Values estimated by a neural network for known or invented materials:

Q: What does ML-r²SCAN give for Fe7Ru (space group Im-3m)?
A: The highest phonon frequency is 310 cm-1.

Q: What does ML-r²SCAN give for MgPO(AsO4) (space group P2_12_12_1)?
A: The highest phonon frequency is 1199 cm-1.

Q: What does ML-r²SCAN+U give for Y2Mn2O5 (space group P-3m1)?
A: The highest phonon frequency is 627 cm-1.

Task: estimate the ML-r²SCAN result for Rb4CaGe2O7 (space group P-1).
Answer: highest phonon frequency 826 cm-1